Properties predicted by machine learning for materials that may not exist (not simulated directly)

compound, space group, theory, reflection dip wavelength λ_dip [nm]
SrBaIr2N2, "P-4m2, #115", ML-r²SCAN, 499
Ru2TaGa3, P4/mmm, ML-r²SCAN, 518
Tb2InSc2, "P4/mbm, #127", ML-r²SCAN, 470
Sr8Al6Zn3SnBi2, R-3m, ML-r²SCAN, 501
SrAl3, Pmmn, ML-r²SCAN, 629
SiPdN, "Pc, #7", ML-r²SCAN+rVV10, 513
Sc4PAuCu2, "R-3m, #166", ML-r²SCAN, 521
HfZrNiIr, "F-43m, #216", ML-r²SCAN, 493